Machine-learning estimates, not calculations

Ag2ZnSnS4(110) with a LuS(100) overlayer | ML-predicted r²SCAN+rVV10 (remark: this method failed a lab check: work of separation) | work of separation 1.78 J/m²
LiB3O5(100) with a Ru2Si(010) overlayer | ML-predicted r²SCAN+rVV10 (remark: this method failed a lab check: work of separation) | work of separation 0.79 J/m²
Ag2SiO3(001) with a fcc Co(110) overlayer | ML-predicted r²SCAN+rVV10 (remark: this method failed a lab check: work of separation) | work of separation 2.23 J/m²
I4/mmm Ba2ZrS4(001) on P-3m1 La2O2S(0001) | ML-predicted r²SCAN+rVV10 | work of separation 0.6 J/m²
CoAl(110) bonded to rock salt-type CaO(110) | ML-predicted r²SCAN+rVV10 (remark: this method failed a lab check: a work of adhesion's change between two substrates) | work of separation 1.52 J/m²
GaGeTe(0001) with a Be(0001) overlayer | ML-predicted r²SCAN+rVV10 (remark: this method failed a lab check: work of separation) | work of separation 0.3 J/m²
TlCl(110) with a NaYS2(10-14) overlayer | ML-predicted r²SCAN+rVV10 | work of separation 0.6 J/m²
NiAl(110) bonded to rutile-type ZnF2(110) | ML-predicted r²SCAN+rVV10 (remark: this method failed a lab check: a work of adhesion's change between two substrates) | work of separation 0.84 J/m²
SnTe(110) with a BaBiO3(111) overlayer | ML-predicted r²SCAN+rVV10 | work of separation 1.14 J/m²
Pm-3m YbPd(111) on Pm-3m HoRh(110) | ML-predicted r²SCAN+rVV10 | work of separation 2.43 J/m²
cubic GaN(110) with a ZnO(11-20) overlayer | ML-predicted r²SCAN+rVV10 | work of separation 2.01 J/m²
Sc(0001) bonded to ZrO2(111) (baddeleyite type) | ML-predicted r²SCAN+rVV10 (remark: this method failed a lab check: a work of adhesion's change between two substrates) | work of separation 2.22 J/m²
Zn(0001) with a PdGa(111) overlayer | ML-predicted r²SCAN+rVV10 | work of separation 2.39 J/m²
TiGa3(001) with a GdSb(100) overlayer | ML-predicted r²SCAN+rVV10 | work of separation 1.78 J/m²
SrO(100) with a BaBr2(100) overlayer | ML-predicted r²SCAN+rVV10 | work of separation 0.3 J/m²
ZrIr3(100) with a Cr5B3(001) overlayer | ML-predicted r²SCAN+rVV10 | work of separation 6.76 J/m²